* P63/mmc Ti3Al(10-10) on C2/c SrGeO3(10-1): ML-r2SCAN+rVV10 (remark: this method failed a lab check) work of separation 2.35 J/m²
* Li6Mn2O5F3 (Cc, monoclinic): ML-HSE06 predicted band gap 2.84 eV
* In0.0625Al0.625Ga0.3125As0.875Sb0.125/In0.9375Ga0.0625As on In0.25Al0.75As(001): ML-HSE06+SOC (remark: this method failed a lab check) hole barrier from the first layer into the second -0.36 eV
* amorphous Ge0.43Zn0.42W0.15O1.73: ML-r2SCAN (remark: a learned potential made the glass) static dielectric constant 10.0